Machine-learning estimates, not calculations

crystal & case & functional & E$_{bind}$ ((Al$_\text{C}$-H$_\text{i}$)′′ from Al$_\text{C}$′ + H$_\text{i}$′, positive if bound) [eV] \\
\hline
4H-carborundum & H$_\text{i}$-Al$_\text{C}$ & ML-hybrid DFT (HSE06) & -0.32 \\